Surrogate-model predictions

- baddeleyite-type hafnium(IV) oxide, Ni at an interstitial site neighboring a vacancy on the Hf sublattice (Ni_{i}–V_{Hf}): ML-predicted HSE (remark: shallow levels aren't counted) (+/2+) thermodynamic transition level above the valence band edge 0.94 eV